| Crystal | Symmetry | Theory | Shear modulus [GPa] |
|---|---|---|---|
| In2B2Se7 | C2/c | ML-r2SCAN meta-GGA | 12 |